These calculated values have been blurred a little, so none is exact

Within approximate HSE06, the nearest-neighbour configuration of C on the O sublattice and the Ta_Zr substitutional defect in monoclinic ZrO2 in P21/c (remark: the host may rearrange around C_O–Ta_Zr(+7); C_O–Ta_Zr(+7) may not be converged) is found to have a location of ε(+7/+5) above the valence band edge of 1.88 eV. The Na_Zn-V_O pair in wurtzite ZnO was studied in approximate HSE06 (remark: a level of Na_Zn may be missing), where its fixed-charge binding energy (q = -1) equals 0.57 eV.